Predictions of a model fitted to DFT (not first-principles results)

Calculations on Ta9Mn2Co5B11 (space group Cmcm) with ML-r²SCAN yield a modulus of rigidity (G) of 200 GPa.

With an ML model of a learned potential, we obtain for glassy Al-Mg-Zr-O (cation ratio Al:Mg:Zr = 44:45:11) a mass density of 3.29 g/cm3.

Calculations on the (010) surface of NaIn(AsO4)F (space group C2/c) with ML-r²SCAN yield an E_vac − E_VBM of 7.28 eV.

With ML-HSE, we obtain for CaCrSb2O7 (space group P21/c) an estimated band gap of 1.59 eV.

Calculations on Ru4Si3 (space group Pnma) with ML-r²SCAN yield a modulus of rigidity (G) of 111 GPa.

Calculations on Pnma LaLuO3(001) on P42/nmc HfO2(100) with ML-r2SCAN+rVV10 (remark: this method failed a lab check) yield a work of separation per unit area of 2.45 J/m².

Calculations on P4/nmm BaHCl(101) on Fm-3m SrSe(100), fit 2 with ML-r2SCAN+rVV10 (remark: this method failed a lab check) yield a work of separation per unit area of 0.52 J/m².

With ML-r2SCAN+rVV10 with HSE06 band edges, we obtain for monolayer BiOBr on Y(0001) (remark: this method failed a lab check) a Schottky barrier height for electrons of -0.71 eV.